MgIn2Si2O8 [Cmce] was studied in ML-r²SCAN, where its ion-clamped dielectric constant (r²SCAN) equals 3.2.
Within ML-r²SCAN+rVV10, Bi4O5Se [Cm] is found to have a hole effective mass of 1.8 m_0.
Within ML-r²SCAN with HSE06 band edges, Ga on Sn's site in Ba3Sn2 [P43212] (in the growth that favours it most) (remark: further charges may be stable) is found to have a defect formation energy at mid-gap of 0.7 eV.
Within ML-r²SCAN+rVV10, amorphous Ta87Bi13 oxide (remark: a learned potential made the glass) is found to have a Young's modulus of 86 GPa.
Within ML-DD-RSH-CAM, La-site Zr (ZrLa) in La3Au3Bi4 [I-43d] (remark: further charges may be stable) is found to have a (+1/0) level relative to the valence band maximum of 0.7 eV.
Within ML-r²SCAN, melt-quenched amorphous aluminum scandium silicon oxide (Sc/(Al+Sc+Si) = 0.22, Si/(Al+Sc+Si) = 0.08) (remark: a learned potential made the glass) is found to have a formation energy of -3.2 eV per atom.
fcc copper(100) grown on tetragonal barium titanate (110) was studied in ML-r²SCAN+rVV10 (remark: this method failed a lab check), where its ideal work of separation (W_sep) equals 1.1 J m⁻².
trigonal tin diselenide (0001)/tetragonal BST50(110) [perovskite (100)] was studied in ML-r²SCAN+rVV10 with HSE06 band edges, where its valence-band offset (film minus the substrate) equals 0.3 eV.
The (170) surface of ScMoB3 [Cmcm] was studied in ML-r²SCAN, where its workfunction equals 4.1 eV.
melt-quenched amorphous Sb-Ta-S (33 at.% Ta and 23 at.% S, balance Sb) was studied in ML-r²SCAN with HSE06's shift (remark: a learned potential made the glass; this method failed a lab check), where its estimated Tauc band gap equals 1.4 eV.
Within ML-r²SCAN+rVV10, tetragonal Zr5Te4(110) grown on orthorhombic Y3TaO7(110) (remark: this method failed a lab check) is found to have an ideal work of separation (W_sep) of 1.1 J m⁻².
Sr2RhSe3F [P-1] was studied in ML-r²SCAN, where its estimated band gap E_g equals 0.6 eV.